Estimates, from a fitted model

Columns: ML-estimated band gap [eV]; ML-estimated volume modulus [GPa]
Sr3Sc2SeO5 (P4/mmm): 3.97, 98
EuMnSnO₆: 2.24, 150
K3Ni2Bi2Br13: 2.03, 15.3
Bi0.2Sb1.8Se2.73S0.27: 1.07, 32.4
Ca3P3ClO10 (Pca21): 7.29, 77
SrSbAgSe₃: 1.43, 38.4
Na2O9Si2Zr2: 5.98, 107
VZrS₆: 1.27, 38.8
YbSiBiS5: 1.70, 46.1
GaSi₀.₂AgGe₀.₈Se₄: 2.14, 38.9
Sn2SBr12: 2.45, 9.0
Sr₂InBiSe₅: 1.76, 43.2
Ag₂Ga₂Se₆Si: 2.33, 42.7
Ba5Ga10Te12Se8: 1.74, 28.5
Hg0.3Cu0.7O: 1.27, 65
LiHg2Br5: 3.10, 16.8
Mg₀.₉₄Na₀.₀₆WO₄: 4.11, 146
Cs0.98Rb0.02CdCl3: 4.93, 32.3
Ga₁.₇Sc₀.₃O₃ (C2/m): 4.96, 179
TiGe₀.₉₆Si₀.₀₄O₃: 2.25, 36.9
GdIn₃(NO₃)₄: 3.80, 66
MnAlBiSe (R3m): 0.94, 41.7
CsMnO₃.₉₆Te₀.₀₄: 1.83, 17.3
Zn₃CoO₄: 3.12, 148